Estimated by a model fitted to DFT

crystal; functional; remark; work of separation W_sep [J/m^2]
HfS2 (0001) with a Ge (110) overlayer; ML-predicted r2SCAN+rVV10; -; 0.28
FeRh (110) with a CoSi (110) overlayer; ML-predicted r2SCAN+rVV10; -; 3.76
TcP3 (100) with a Cu (110) overlayer; ML-predicted r2SCAN+rVV10; this method failed a lab check: work of separation; 2.34
Ti8C5 (0001) with a Ra (100) overlayer; ML-predicted r2SCAN+rVV10; -; 1.43
Pm-3m YPt3(100) on Fd-3m Ti2C(100); ML-predicted r2SCAN+rVV10; -; 4.13
Cmcm Pd3S(001) on Fm-3m LiBr(100); ML-predicted r2SCAN+rVV10; this method failed a lab check: work of separation; 0.72
Cu2CdSnTe4 (001) with a RuO2 (100) overlayer; ML-predicted r2SCAN+rVV10; this method failed a lab check: work of separation; 0.57
NbBO4 (100) with a K3Sb (10-10) overlayer; ML-predicted r2SCAN+rVV10; -; 0.67